compound; symmetry; method; remark; result
tetragonal Fe2 S1 Se1; P4mm; ML-r2SCAN+rVV10 and HSE06; -; clamped-ion dielectric permittivity ε(∞) 9.8
orthorhombic scandium gallium sulfide Sc4GaS3; Ama2; ML-r2SCAN; -; E_form -1.72 eV atom⁻¹
largely disordered Mg3Mo/amorphous Al2O3 stack, with 4.5 O/nm² at the interface; -; ML-r2SCAN; a learned potential made the glass; ideal work of separation with unrelaxed surfaces 2.76 J/m²
Cu(001) on MoSi-ended Mo3Si(001) (A15 structure); -; ML-r2SCAN+rVV10; this method failed a lab check; work of separation 3.51 J/m²